Estimates for ideal, clean interfaces

crystal & method & remark & work of separation [J/m²] \\
\hline
TiAl(101) on NbC(110) (rock salt structure) & ML-estimated r2SCAN+rVV10 & this method has passed no lab check, and failed one on pairs that react & 4.14 \\
tetragonal W5Si3(110) grown on cubic YZn(110) & ML-estimated r2SCAN+rVV10 & - & 3.28 \\
cubic Ag(110) grown on rhombohedral RbNdS2(10-14) & ML-estimated r2SCAN+rVV10 & this method failed a lab check: work of separation & 0.83 \\
cubic Ag(110) grown on trigonal PtTe2(0001) & ML-estimated r2SCAN+rVV10 & - & 1.08 \\
cubic Th(111) grown on tetragonal TaP(101) & ML-estimated r2SCAN+rVV10 & - & 3.56 \\
cubic HfRu(100) grown on tetragonal Hf2Si(001) & ML-estimated r2SCAN+rVV10 & - & 5.82 \\
cubic HfN(100) grown on cubic AgBr(100) & ML-estimated r2SCAN+rVV10 & this method failed a lab check: work of separation & 1.29 \\
tetragonal CaWO4(001) grown on orthorhombic ZnAs(100) & ML-estimated r2SCAN+rVV10 & - & 0.46 \\
hexagonal TaS2(0001) grown on trigonal Ti2O(01-11) & ML-estimated r2SCAN+rVV10 & - & 2.58 \\
CuPd(110) on GaN(11−20) (wurtzite structure) & ML-estimated r2SCAN+rVV10 & this method failed its lab check & 2.02 \\
Fd-3m Ge(110) on Fm-3m K2Te(111) & ML-estimated r2SCAN+rVV10 & - & 0.33 \\
Fm-3m LaSe(100) on C2/m CoGe(100) & ML-estimated r2SCAN+rVV10 & - & 1.93 \\
cubic Au(100) grown on cubic YPd3(111) & ML-estimated r2SCAN+rVV10 & - & 2.96 \\
rhombohedral CaUO4(01-12) grown on orthorhombic Y3TaO7(110) & ML-estimated r2SCAN+rVV10 & - & 1.82 \\
tetragonal Ba2PbO4(001) grown on cubic Mg2Si(110) & ML-estimated r2SCAN+rVV10 & - & 1.79 \\
Cmcm LaRh(010) on P-3m1 MgBr2(0001) & ML-estimated r2SCAN+rVV10 & this method failed a lab check: work of separation & 0.34 \\
Ni(111) on Zr-terminated ZrB2(0001) (aluminium diboride structure) & ML-estimated r2SCAN+rVV10 & this method has passed no lab check, and failed one on pairs that react & 5.05 \\
cubic PbS(111) grown on cubic BeSe(111)A & ML-estimated r2SCAN+rVV10 & - & 0.45 \\
tetragonal AgGaS2(101) grown on hexagonal InN(11-20) & ML-estimated r2SCAN+rVV10 & - & 1.03 \\
tetragonal Sn(101) grown on monoclinic Ga2O3(100) & ML-estimated r2SCAN+rVV10 & this method failed a lab check: work of separation & 0.44 \\
I4/m Hf5Te4(100) on Pna21 CdP2(110) & ML-estimated r2SCAN+rVV10 & this method failed a lab check: work of separation & 0.65 \\
tetragonal Ni3P(100) grown on hexagonal Tm(0001) & ML-estimated r2SCAN+rVV10 & - & 4.03 \\
rhombohedral Ni3S2(10-11) grown on trigonal PdTe2(0001) & ML-estimated r2SCAN+rVV10 & - & 0.91 \\
Rh(111) on BaO(001) (rock salt structure) & ML-estimated r2SCAN+rVV10 & this method failed a lab check: a work of adhesion's change between two substrates & 1.13 \\